These calculated values have been blurred a little, so none is exact.

The value we adopt for the approximate DFT-HSE06 highest TS energy among impurity hops of As migration by the vacancy mechanism in Ge (Fd-3m, diamond-cubic, on Ge's site, paired with a vacancy of Ge, charge -2, unpaired electrons: 1) (remark: At the lowest form or the saddle a carrier is only weakly bound, and spreads over much of the supercell; The program warned of excitonic_instability at the lowest form or on the highest hop, so an electronic state may not be the lowest) is 0.89 eV.
Within approximate DFT-r2SCAN, the highest TS energy among impurity hops for vanadium migration by the vacancy mechanism in Ti (P63/mmc, hcp, on Ti's site, paired with a vacancy of Ti) (remark: The search reached its limit of time before it had tried every likely hop, so a lower path is likelier than usual) comes to about 0.02 eV.
Estimated highest TS energy among impurity hops for Re migration by the vacancy mechanism in Ir (Fm-3m, fcc, on Ir's site, paired with a vacancy of Ir) (approximate DFT-r2SCAN): about 4.05 eV.
Result for vacancy-assisted diffusion of substitutional F on O sites in bixbyite scandium oxide (Ia3̄, q=+1) (remark: At the highest saddle the closed shell isn't the lowest electronic state), approximate DFT-r2SCAN level, highest TS energy among impurity hops: 2.02 eV.
